Within ML-r2SCAN, cubic IrSc₂Zn [Fm3̄m, cubic] is found to have an estimated band-gap energy of 0.00 eV.